In place of calculations or measurements, all entries below give a machine-learned model's estimate of what the named method would yield. Some random noise has been added.

ML-r2SCAN | Bi(0001) bonded to Pd2Si(0001) (Fe2P structure) with 4.2e14 H atoms per square centimetre in between (remark: not checked against measurements) | relaxed film-substrate work of separation | 0.47 J/m²
Our ML-r2SCAN estimate of the bulk-to-interface transfer energy (dopant energy at the best interface site minus that in the semiconductor) for one Pd atom in an interstitial position placed at the HfNi2Si2 (relaxed from COD 1539240)-on-Si(001) interface (remark: an idealized interface) is about -1.86 eV.
The ML-r2SCAN number for the interface segregation energy (referenced to the dopant inside the semiconductor, negative if the best interface site attracts it) of an interface between NiSi and Ge(110) containing one Ta atom in an interstitial position (remark: an idealized interface) is -2.8 eV.
Method: ML-r2SCAN; property: energy of segregation (dopant at the optimal interface site minus dopant in the semiconductor); structure: the Fe_i defect at the boundary between Si(111) and a film of ErS (remark: an idealized interface); value: -1.2 eV.
ML-HSE06 puts the binding energy for a pair of adjacent defects in wurtzite BeO comprising an empty Be lattice site and the Ag_Be substitutional defect (remark: all defects neutral) at 2.4 eV.
The segregation energy (minimum dopant energy over interface sites minus its energy within the semiconductor) obtained with ML-r2SCAN for a single Hf interstitial at the interface that Si(110) forms with Cr3Ga (remark: an idealized interface) is -3.7 eV.
Q: What is the ML-HSE06 interstitial detachment energy (cost of moving the added interstitial far from the cluster, all species neutral) for the dopant-decorated vacancy Mg2V in Ge after capturing an interstitial W atom? A: 2.37 eV.
With the ML-HSE06 functional, the attachment energy (one extra neutral interstitial joining a neutral cluster, positive if bound) for the defect in Ge (Fd-3m) made by adding interstitial B to the vacancy-centred C3V cluster works out to 4.1 eV.
If you need the neutral-pair binding energy for a single La atom replacing Al immediately neighbouring the Mo_i defect in zinc-blende AlAs, ML-HSE06 gives 0.6 eV.
If ML-r2SCAN is used for an overlayer of Pt(111) on fluorite-type CaF2(111) with Cl impurities at 4.5e14 cm⁻² at the buried interface (remark: not checked against measurements), the resulting relaxed work of separation (impurity left on the energetically preferred surface) is 0.1 J/m2.
The predicted binding energy for a pair of adjacent defects in 3C-SiC comprising interstitial Mn and the Na-on-Si substitution (remark: all defects neutral), using ML-HSE06, is 3.46 eV.
The entry for germanium with Nb at a site normally held by Ge sitting right next to interstitial Mo records the ML-HSE06 binding energy (neutral pair relative to its separate neutral parts, positive if bound) as about 1.59 eV.
Within the ML-r2SCAN+rVV10 approximation, the impurity-modified work of separation for the Cd(0001)/B-ended Ta2B(001) (CuAl2 structure) interface after the addition of a sheet density of 7.0e14 F atoms per cm² (remark: this method has passed no lab check, and failed one on pairs that react) takes the value 0.9 J/m².
The ML-r2SCAN prediction for the relaxed work of separation (impurity left on the energetically preferred surface) of the Pd(111)/PdCoO2(01-12) (delafossite structure) stack with 8.7 atoms/nm² of O between the layers (remark: not checked against measurements) is about 1.03 J/m2.
The ML-HSE06 number for the pair binding energy of the first-neighbour pair formed by Au at a site normally held by Al and C substituting for N in wurtzite AlN (remark: all defects neutral) is about 2.1 eV.
With exchange and correlation described by ML-HSE06, the neutral-pair binding energy for interstitial C immediately neighbouring P on the Mg sublattice in MgO (Fm-3m) is about 5.2 eV.
